Values estimated by a neural network for materials that may not exist.

Calculations on Si(111) with a PdGa₅ overlayer, with interfacial As with ML-DFT-r2SCAN yield an interface energy of 0.35 J/m².

Calculations on AsPIBrO4 in P-1 with ML-r2SCAN+rVV10 yield a mean electron effective mass of 2.15 m_e.

With ML-r2SCAN with HSE06's shift, we obtain for amorphous Nb oxynitride with 50% N (remark: a learned potential made the glass; this method failed a lab check) an estimated Tauc gap of 3.05 eV.

Calculations on strontium metaniobate in P4/mmm (carriers: electrons) with ML-HSE06 with spin-orbit coupling where it matters, over all directions yield a mean electron effective mass of 0.47 m_e.

With ML-r2SCAN+rVV10, we obtain for strontium perrhenate in P3̄m1 an estimated band gap of 4.57 eV.

Calculations on AuCd₃Cs₄H₁₈Rh₃ in P2/m (at 300 K) with ML-DFT-r2SCAN yield an isotopically pure lattice thermal conductivity of 0.75 W/(m K).

Calculations on Ge(100) with a CaAl₂ overlayer with ML-r2SCAN with HSE06 band edges (remark: this method failed a lab check) yield an electron barrier of 0.33 eV.

Calculations on NSbSr₄Te in P1̄ with ML-r2SCAN+rVV10 yield a mean electron effective mass of 0.39 m_e.

Calculations on F₆H₄KRb in C2/m with ML-DFT-r2SCAN yield a mean electron effective mass of 0.58 m_e.

With ML-HSE06 + SOC, we obtain for In0.25Ga0.75Sb/In0.0625Ga0.9375As0.25Sb0.75 on In0.25Al0.75Sb(001) (remark: this method failed a lab check) a hole barrier from the first layer into the second of -0.05 eV.

With ML-DD-RSH-CAM, we obtain for an O interstitial (Oᵢ) in nickel dioxide in Pnnm (remark: further charges may be stable) a transition level above valence band (+1/0) of 1.01 eV.

With ML-DD-RSH-CAM, we obtain for a Ni-on-Co substitution (NiCo) in cobalt antimonate in P3̄1m (remark: further charges may be stable) a transition level above valence band (+1/0) of 2.03 eV.